Approximate values: calculated results with some random noise added.

Approximate r2SCAN with hybrid band edges | a film of a-Ta₀.₆Ti₀.₄O₁.₆₇N₀.₄₂ on GaN (remark: a learned potential made the glass) | VBO (barrier for holes) | 0.3 eV
Checked the approximate r2SCAN segregation energy from bulk GaN for substitutional Te on the N site at the Al₀.₂₅Ga₀.₇₅N/GaN(0001) interface (2.85×10¹⁴/cm²) and got about 0.02 eV.
We report the approximate HSE06 binding energy E_b (Si_In (q = +1) + V_In (q = +1) → (Si_In-V_In) (q = +2), energy released on pairing) for a Si_In-V_In pair in c-In₂O₃ (remark: the host may rearrange around Si_In–v_In(+2); the host may rearrange around v_In(+1)) as 1.1 eV.
For reference, the approximate HSE06 segregation energy from bulk In₀.₅Al₀.₅P for Sc_Al, Sc_Ga or Sc_In at the In₀.₅Al₀.₅P/In₀.₅Ga₀.₅P(001) interface (1.55×10¹⁴/cm²) is -0.1 eV.
Method: approximate HSE06; property: migration barrier for 3D diffusion; structure: interstitial Ru (Ruᵢ) diffusion in wurtzite BeO (doubly positive); value: 2.6 eV.
With the approximate r2SCAN+rVV10 with HSE06 band edges functional, the VBO (ZrO₂ − Ge₂Sb₂Te₅) for P42/nmc ZrO2(101) on P-3m1 Ge2Sb2Te5(0001) works out to about -3.66 eV.
The approximate r2SCAN result for the work of adhesion W_ad for rigid separation of crystalline W₃Mo on top of a-HfO₂ (remark: a learned potential made the glass) is about 2.7 J/m².
The interface segregation energy E_seg with respect to bulk Si for interstitial Na at the Si₀.₅Ge₀.₅/Si(110) interface (0.6×10¹⁴/cm²) (remark: the alloy is an ordered stand-in), according to approximate r2SCAN, is about -0.33 eV.
